# Neural-network predictions for real and hypothetical materials

With ML-r2SCAN+D3, we obtain for non-crystalline S₀.₅₇As₀.₂₅Ge₀.₁₈ (remark: a learned potential made the glass) an estimated band gap excluding tail states of 2.14 eV.
Calculations on Rb16U7TaCl40O8 in Pm with ML-r2SCAN+U yield an E_f of -2.33 eV per atom.
With ML-r²SCAN, we obtain for monoclinic K₃BaSc₄AsSe₇ in Cm (temperature: 300) a κ_L (avg., isotopically pure, 300 K, r2SCAN-BTE) of 1.81 W/m·K.
With ML-r²SCAN, we obtain for tetragonal Sr₂ScO₃Br in P4/nmm an electron effective mass of 0.60 m_e.
With ML-r2SCAN with HSE06 band edges, we obtain for the RuB₂/N-terminated diamond(001) contact (remark: this method failed a lab check) an n-type Schottky barrier height of 3.20 eV.
Calculations on monoclinic Ba₃BiSb in P2₁/c with ML-r2SCAN+rVV10 yield an estimated energy gap of 0.81 eV.
Calculations on hexagonal CoTeSOF₅ in P-6m2 with ML-r2SCAN+rVV10 yield an estimated energy gap of 1.20 eV.
With ML-r2SCANh, we obtain for monoclinic (C₆H₈N₄)I₂ in C2/m an ion-clamped dielectric constant of 3.20.
With ML-r2SCAN+U, we obtain for Li3Cr2TiO6 in P-1 a hole effective mass m_h* of 6.7 m_e.
Calculations on Mo(110) on LiGaO2(010) (β-NaFeO2 structure) with ML-r2SCAN+rVV10 with HSE06 band edges yield an n-type Schottky barrier height of 1.04 eV.
With ML-r²SCAN, we obtain for tetragonal Ti₃Al₂Bi₄Mo₃ in I4/mmm an estimated energy gap of 0.00 eV.
With ML-r²SCAN, we obtain for monoclinic Ag₃CrF₆ (110) in C2/c an ionization energy of 6.07 eV.
Calculations on tetragonal RhYGe in P4/nmm with ML-r²SCAN yield an estimated energy gap of 0.00 eV.
Calculations on cubic NiB₄O₇ in F-43m with ML-r2SCAN+U (remark: without LO-TO splitting) yield a top zone-centre optical mode of 1196 1/cm.
Calculations on a neutral Cu vacancy in Cu2In2O5 in Pna21 (Cu-rich) with ML-r²SCAN yield a ΔE_f of 2.54 eV.
With an ML model of the study of a defect (r2SCAN, against HSE06's band edges), we obtain for Tm on Cu's site in Li6Cu4Zn5Sn4SiS20 in I-4 (remark: further charges may be stable) a defect formation energy at mid-gap under the most favorable growth conditions of 2.47 eV.
Calculations on amorphous As83Sc17 oxide with ML-r²SCAN (remark: a learned potential made the glass) yield an estimated bandgap with tail states of 3.41 eV.
With ML-r²SCAN, we obtain for non-crystalline Te₀.₅₈Al₀.₃S₀.₁₂ (remark: a learned potential made the glass) a static dielectric constant of 15.0.
With ML-r2SCAN+rVV10, we obtain for triclinic NH₄Hf₃O₆·NH₃ in P-1 an E_f of -2.00 eV per atom.
Calculations on Lu4Ti8Ge3W3N24 in P-1 with ML-GGA-PBEsol yield a room-temperature resistivity of 104 uOhm cm.
Calculations on hexagonal Ti₁₀Sn₃Bi₃ in P-62m with ML-r²SCAN yield an ω_p of 1.88 eV.
Calculations on non-crystalline S₀.₄₆Te₀.₄₂Sb₀.₀₈Ge₀.₀₄ with ML-r2SCAN+rVV10 (remark: a learned potential made the glass) yield a formation energy of 0.03 eV per atom.
With ML-r²SCAN, we obtain for monoclinic Sc₃CoGe₃ in C2/m an ω_p of 1.82 eV.
With ML-HSE06 with spin–orbit coupling, we obtain for the interface of InAs₀.₃₇₅P₀.₆₂₅ with In₀.₇₅Ga₀.₂₅As₀.₁₈₇₅P₀.₈₁₂₅ (substrate: InAs₀.₈₇₅P₀.₁₂₅(110)) (remark: this method failed a lab check) a band offset VBM(first layer) − VBM(second layer) of -0.04 eV.
Calculations on monoclinic C₁₂H₉BrClN₃O₃ in Cc with ML-HSE yield a static ε_r of 4.28.
Calculations on monoclinic KH₂PO₂ (130) in C2/c with ML-r2SCAN+rVV10 yield an ionization energy of 5.96 eV.
Calculations on C9H6BrClO in C2/c with ML-HSE yield an estimated energy gap of 3.91 eV.
With an ML model of a dielectric-dependent hybrid with spin–orbit coupling, we obtain for PbTiO3/KTa0.5Nb0.5O3 on GdScO3(001) (remark: this method failed a lab check) a band offset VBM(first layer) − VBM(second layer) of 1.12 eV.
Calculations on triclinic Hf₂Ag₄HI₃Cl₈ in P-1 with ML-r2SCAN+rVV10 yield a hole effective mass m_h* of 2.14 m_e.
Calculations on orthorhombic CsRb₃As₂Br₂ in Pnna with ML-r2SCAN+rVV10 yield an E_f of -1.27 eV per atom.
With ML-PBEsol+U, we obtain for EuB3O6 in C2/c (remark: without LO-TO splitting) a top zone-centre optical mode of 1447 1/cm.
Calculations on MgGeSe2 in P-3m1 with ML-r²SCAN (remark: without LO-TO splitting) yield a top zone-centre optical mode of 259 1/cm.